Estimated by a model fitted to DFT

Formula  Method  Remark  W_sep [J/m2]
NbSi2(0001) grown on B6O(0001)  surrogate r2SCAN+rVV10  this method failed a lab check: work of separation  3.34
Os(0001) grown on PdCu3(100)  surrogate r2SCAN+rVV10  -  4.17
LaGa2(0001) grown on MgI2(01-11)  surrogate r2SCAN+rVV10  this method failed a lab check: work of separation  1.01
Cmcm VB(010) on P42/mnm RuO2(110)  surrogate r2SCAN+rVV10  -  4.45
NbO(100) grown on AlSb(100)  surrogate r2SCAN+rVV10  this method failed a lab check: work of separation  2.63
HfC(100) grown on Mo3Al2C(100)  surrogate r2SCAN+rVV10  -  3.22
Al(100) grown on BaHBr(001)  surrogate r2SCAN+rVV10  this method failed a lab check: work of separation  0.26
Zr2InN(0001) grown on Zn(0001)  surrogate r2SCAN+rVV10  -  3.14
CuPd(110) on CoSi(001) (FeSi structure)  surrogate r2SCAN+rVV10  this method has passed no lab check, and failed one on pairs that react  3.63
Cu2CdSnS4(001) grown on SnO(001)  surrogate r2SCAN+rVV10  -  0.57
Fe3Al(110) grown on LuPd(100)  surrogate r2SCAN+rVV10  -  3.26
CoB(001) grown on K(110)  surrogate r2SCAN+rVV10  -  1.37
P4/nmm ZrSiS(001) on Cmcm CrB(010)  surrogate r2SCAN+rVV10  -  2.27
B-ended CuAl2-structured Ta2B(001) with an Os(0001) overlayer  surrogate r2SCAN+rVV10  this method has passed no lab check, and failed one on pairs that react  5.66
Mo2C(101) grown on Lu(10-11)  surrogate r2SCAN+rVV10  -  4.3
P4/mmm FePt(100) on P63mc ZnO(11-20)  surrogate r2SCAN+rVV10  this method failed a lab check: work of separation  1.63